Predictions of a model fitted to DFT for possibly hypothetical materials:

With ML-r²SCAN, we obtain for CaTa2Ir2 (I4/mmm) an interband ε2 (0.5 eV) of 46.

Calculations on MgSnSe<sub>2</sub>F (P4/nmm, tetragonal) with ML-r²SCAN+rVV10 yield a reflectance (dip in reflectance) of 18 %.

Calculations on Y<sub>3</sub>Ru<sub>2</sub> (R-3c, rhombohedral) with ML-r²SCAN yield a volume of 24 Å³/atom.

With ML-r²SCAN+rVV10, we obtain for MgBi<sub>2</sub>Te<sub>5</sub>At<sub>2</sub>Ru<sub>2</sub> (Pca2<sub>1</sub>, orthorhombic) a density of 7.9 g/cm³.

Calculations on MgSnSe<sub>2</sub> (I-42d, tetragonal) with ML-r²SCAN+rVV10 and r²SCAN yield an elastic constant (C33) of 43 GPa.

With ML-r²SCAN, we obtain for HoPdGa<sub>3</sub> (Pm-3m, cubic) a colour CIELAB (L*) of 81.

With ML-r²SCAN, we obtain for Eu<sub>2</sub>Pd<sub>6</sub>B (Fm-3m, cubic) a transverse sound speed of 1.8 km/s.

With ML-r²SCAN, we obtain for Sc<sub>2</sub>HfP<sub>3</sub> (Cmmm, orthorhombic) a density of 5.4 g/cm³.

Calculations on Ca<sub>2</sub>V<sub>2</sub>Cu<sub>3</sub> (C2/m, monoclinic) with ML-r²SCAN yield a transverse sound speed of 2.5 km/s.

With ML-r²SCAN+rVV10, we obtain for a tetragonal Mn<sub>2</sub>Au(001)/cubic Si(110) junction, lattice match 2 an interface dipole of -1.2 eV.

Calculations on melt-quenched amorphous In<sub>0.52</sub>Ga<sub>0.19</sub>Sn<sub>0.17</sub>Si<sub>0.12</sub>O<sub>1.645</sub> with ML-r²SCAN+rVV10 (remark: a learned potential made the glass) yield a mean bond length of 2.05 Å.

Calculations on ZrTa<sub>3</sub>Al<sub>2</sub>C<sub>2</sub> (P3m1, trigonal) with ML-r²SCAN yield a transverse sound speed of 3.5 km/s.

With ML-r²SCAN, we obtain for Sr<sub>3</sub>CoAl<sub>3</sub>Si<sub>2</sub> (P-62m, hexagonal) a universal anisotropy index of 0.8.

With ML-r²SCAN, we obtain for Ca<sub>2</sub>InZn<sub>9</sub> (R-3m, rhombohedral) a reflectance (650 nm) of 76 %.

Calculations on amorphous B65Si29P6 oxide with ML-r²SCAN with HSE06's shift (remark: a learned potential made the glass; this method failed a lab check) yield a refractive index at 633 nm of 1.47.

Calculations on BaMgCu<sub>2</sub>Ge<sub>2</sub> (P-3m1, trigonal) with ML-r²SCAN yield a bulk over shear modulus of 1.6.